These calculated values have been blurred a little, so none is exact.

Modelling the 2D heterostructure arsenene/In2Se3-oct (remark: this method failed a lab check: barrier for holes) with approximate r2SCAN+rVV10 with HSE06 band edges, one finds that the hole barrier from the lower sheet into the upper is -1.21 eV.
For the 2D heterostructure PtSTe/WSi₂N₄ (remark: this method failed a lab check: barrier for holes), approximate r2SCAN+rVV10 with HSE06 band edges gives the hole barrier from the lower sheet into the upper as -0.53 eV.
Here the hole barrier from the lower sheet into the upper for the 2D heterostructure PbI₂/BiOI (remark: this method failed a lab check: barrier for holes) is given by approximate r2SCAN+rVV10 with HSE06 band edges as about -0.23 eV.
Density functional theory with approximate r2SCAN+rVV10 with HSE06 band edges puts the hole barrier from the lower sheet into the upper for the 2D heterostructure WTe₂/WSeTe (remark: this method failed a lab check: barrier for holes) at about 0.13 eV.
Evaluating the hole barrier from the lower sheet into the upper for the 2D heterostructure antimonene/BiClTe (remark: this method failed a lab check: barrier for holes) with approximate r2SCAN+rVV10 with HSE06 band edges gives about -0.42 eV.
The hole barrier from the lower sheet into the upper obtained with approximate r2SCAN+rVV10 with HSE06 band edges for GaSe on WTeS (remark: this method failed a lab check: barrier for holes) is about 0.46 eV.
Method: approximate r2SCAN+rVV10 with HSE06 band edges; property: hole barrier from the lower sheet into the upper; structure: the 2D heterostructure TeO₂/HfS₃ (remark: this method failed a lab check: barrier for holes); value: about 0.05 eV.
For a system consisting of the 2D heterostructure MgI₂/YOBr (remark: this method failed a lab check: barrier for holes), the approximate r2SCAN+rVV10 with HSE06 band edges hole barrier from the lower sheet into the upper is about -1.6 eV.
For GeSe on GeH (remark: this method failed a lab check: barrier for holes), the hole barrier from the lower sheet into the upper expected from approximate r2SCAN+rVV10 with HSE06 band edges is -0.21 eV.
Property: hole barrier from the lower sheet into the upper; system: the 2D heterostructure BiI₃/PtSTe (remark: this method failed a lab check: barrier for holes); approximate r2SCAN+rVV10 with HSE06 band edges value: about 1.91 eV.
For the hole barrier from the lower sheet into the upper of the 2D heterostructure SnS/BiI₃ (remark: this method failed a lab check: barrier for holes), approximate r2SCAN+rVV10 with HSE06 band edges yields about -1.5 eV.
Note that the approximate r2SCAN+rVV10 with HSE06 band edges hole barrier from the lower sheet into the upper for MoTeS on phosphorene (remark: this method failed a lab check: barrier for holes) is about 0.8 eV.
